Estimates, from a fitted model

For each compound: ML-estimated band gap energy [electron volts]; ML-estimated incompressibility [gigapascals]; ML-estimated Debye temperature θ_D [K]
CdCsGdS3 (Cmcm): 3.52 30.1 196
Ge0.87Pb0.13S: 1.46 34.5 236
Al0.97Ga0.03P: 2.50 88 526
anti-bixbyite Cd3N2: 0.46 113 280
Fe2O7Zr2: 2.07 190 562
I2O7: 3.11 28.2 275
La2NbTl3Se7: 1.27 35.4 164
K10S17Si4Zn4: 3.86 24.5 241
H3O4V: 3.20 31.4 406
AsNaSSe: 1.95 21.0 202
Cu1.52Zn0.48O: 1.88 105 243
Ga0.84Sb1.16Se0.15: 0.61 53 247
HfS1.08Se0.92: 1.56 37.6 210
BrH4OSi: 5.85 9.3 207
Cu0.98Pt0.02BiSCl2: 1.24 43.0 205
BCl2CsMg2O3: 7.21 29.4 271
Sr2CaWS6: 1.78 52 259
AlB4Na3O9 (P21/m): 4.64 55 501
Zr0.76Sn0.24Se2: 0.86 38.5 207
Na3Pt4S9SbSi: 1.69 37.4 201
NaDyCd0.95Bi0.05Se3: 2.30 39.9 200
LaS0.96Te1.04: 0.99 63 250
AsCoP: 0.35 155 563
CuK2Se4Zr: 1.55 26.7 191
In1.3Ag0.6Se2.4: 1.11 34.0 170
CsLi2N: 1.56 22.3 214
Ag2Ga2Ge0.95Sn0.05Se6: 1.92 39.6 201
Br9Cs3Nd2 (R-3c): 4.92 14.3 131
Dy2Ir2S7: 1.35 113 299
CaO11Ta2V2: 2.61 85 391
Li2EuSn0.3Ge0.7S4: 2.40 43.2 290
BaLi3Mn2P3: 0.85 45.4 353